YAgGe [C2/m], neutral Y vacancy, Y-rich by ML-DFT (r2SCAN) => formation energy 3.51 eV
Yb3Si5 [P-62m], neutral Si vacancy, Si-rich by ML-DFT (r2SCAN) => formation energy 0.98 eV
tetragonal CuNa$_{2}$SiTe$_{4}$ [I$\bar{4}$], neutral V$_{\mathrm{Si}}$, Si-rich by ML-r2SCAN+rVV10 => formation energy 1.86 eV
MgAl2S4 [Fd-3m], neutral S vacancy, S-rich by ML-r2SCAN+rVV10 => formation energy 4.44 eV
Tm2O2Se [P-3m1], neutral O vacancy, O-rich by ML-DFT (r2SCAN) => formation energy 6.81 eV
tetragonal lithium calcium uranium fluoride (Li$_{2}$CaUF$_{8}$) [I$\bar{4}$m2], neutral V$_{\mathrm{Li}}$, Li-rich by ML-r2SCAN+U => formation energy 4.16 eV
NbCo3 [P63/mmc], neutral Co vacancy, Co-rich by ML-DFT (r2SCAN) => formation energy 1.72 eV
orthorhombic Mg-Ti-Al-Ga compound Mg$_{4}$Ti$_{8}$Al$_{9}$Ga$_{3}$ [Pmm2], neutral V$_{\mathrm{Ti}}$, Ti-rich by ML-DFT (r2SCAN) => formation energy 1.38 eV